Neural-network predictions.

## Ti(10-11)/GaTe monolayer
ML-r²SCAN+rVV10 results
rigid work of separation: 3.16 J/m²

## HfTe2/WS2 monolayer
ML-r²SCAN+rVV10 results
rigid work of separation: 0.26 J/m²